Estimates from a network trained on simulations (not calculations)

We ran ML-r2SCAN+rVV10 on the SbI3 bilayer (remark: this method failed a lab check) and found that its W_sep is 0.192 J/m².